- CaPO3F (P21/c, monoclinic), evaluated at temperature T = 300 K: ML-r2SCAN κL (isotopically pure) 2.10 W/m·K